Predictions of a model fitted to DFT for possibly hypothetical materials (not simulated directly):

We ran ML-r2SCAN+rVV10 on the (201) facet of Pd₂TiTe₆ (space group C2/m) and found that its electron work function is 5.0 eV.